Q: What does ML-r2SCAN give for melt-quenched amorphous Ge-Sr-O-N (cation ratio Ge:Sr = 77:23, N/(N+O) = 0.32) (remark: a learned potential made the glass)?
A: The predicted band gap E<sub>g</sub> including band-tail states is 2.72 eV.

Q: What does ML-HSE06 give for melt-quenched amorphous Y<sub>0.48</sub>Al<sub>0.27</sub>Si<sub>0.25</sub>O<sub>x</sub> (remark: a learned potential made the glass)?
A: The predicted band gap E<sub>g</sub> including band-tail states is 5.46 eV.

Task: estimate the ML-r²SCAN+D3 result for melt-quenched amorphous As–Sb–S (22 at.% As, 4 at.% Sb and 74 at.% S) (remark: a learned potential made the glass).
Answer: predicted electronic band gap ignoring tail states 2.00 eV

Q: What does ML-r2SCAN give for melt-quenched amorphous Al<sub>0.54</sub>Y<sub>0.23</sub>Si<sub>0.23</sub>O<sub>x</sub> (remark: a learned potential made the glass)?
A: The predicted band gap E<sub>g</sub> including band-tail states is 4.43 eV.

Q: What does ML-r²SCAN+D3 give for melt-quenched amorphous Ta–Ga–Ge–Se (11 at.% Ta, 7 at.% Ga, 19 at.% Ge and 63 at.% Se) (remark: a learned potential made the glass)?
A: The predicted electronic band gap ignoring tail states is 1.69 eV.

Q: What does ML-HSE06 give for melt-quenched amorphous La-Si-O-N (cation ratio La:Si = 55:45, N/(N+O) = 0.39) (remark: a learned potential made the glass)?
A: The predicted band gap E<sub>g</sub> including band-tail states is 3.89 eV.

Task: estimate the ML-r2SCAN result for melt-quenched amorphous Si-Y-O-N (cation ratio Si:Y = 86:14, N/(N+O) = 0.22) (remark: a learned potential made the glass).
Answer: predicted band gap E<sub>g</sub> including band-tail states 3.75 eV

Q: What does ML-r2SCAN give for melt-quenched amorphous Si-Al-O-N (cation ratio Si:Al = 72:28, N/(N+O) = 0.27) (remark: a learned potential made the glass)?
A: The predicted band gap E<sub>g</sub> including band-tail states is 3.84 eV.

Task: estimate the ML-r²SCAN+D3 result for melt-quenched amorphous Si–As–Se (8 at.% Si, 6 at.% As and 86 at.% Se) (remark: a learned potential made the glass).
Answer: predicted electronic band gap ignoring tail states 1.73 eV

Q: What does ML-HSE06 give for melt-quenched amorphous Si-Ta-Al-O-N (cation ratio Si:Ta:Al = 77:17:6, N/(N+O) = 0.35) (remark: a learned potential made the glass)?
A: The predicted band gap E<sub>g</sub> including band-tail states is 3.41 eV.

Q: What does ML-HSE06 give for amorphous Si85La15 oxide (remark: a learned potential made the glass)?
A: The predicted band gap E<sub>g</sub> including band-tail states is 5.90 eV.

Q: What does ML-r2SCAN give for melt-quenched amorphous Al-Si-O-N (cation ratio Al:Si = 70:30, N/(N+O) = 0.37) (remark: a learned potential made the glass)?
A: The predicted band gap E<sub>g</sub> including band-tail states is 3.24 eV.